## NiK2H4 (I4/mmm, No. 139)
ML-r2SCAN shifted to the HSE06 gap results
reciprocal dispersive power: 12.1

## SnCdAg2Cl6 (R-3, No. 148)
ML-r2SCAN+U+rVV10 shifted to the HSE06 gap results
reciprocal dispersive power: 17.5